Output of a DFT surrogate for real and hypothetical materials (not first-principles results):

Compound	Symmetry	Case	Theory	Result
Cr5Sn2O19	Pna21	(010)-oriented surface	ML-r²SCAN+rVV10	ionisation energy 8.51 eV
Li3Ca13In6Au2	P4/mbm	(221)-oriented surface	ML-DFT-PBEsol	workfunction 3.00 eV